Estimated by a model fitted to DFT

According to estimated HSE06, migration of the N interstitial in wurtzite ZnO (-1 charge state) has a migration barrier of 1.76 eV.
According to ML-predicted HSE06, an Al substitutional on Zr neighboring a Si substitutional on Zr in monoclinic ZrO₂ (P2₁/c) has an E_bind (energy cost of separating the pair) for (Al_Zr–Si_Zr) (q = +1) formed from Al_Zr (q = 0) + Si_Zr (q = +1) of 0.81 eV.
According to estimated HSE06, a P substitutional on N neighboring a H interstitial in beta-Si₃N₄ has an E_bind (energy cost of separating the pair) for neutral defects of 0.5 eV.
According to ML-estimated HSE06, a S substitutional on P neighboring a Sc substitutional on Ga in cubic GaP has an E_bind (energy cost of separating the pair) for neutral defects of 0.24 eV.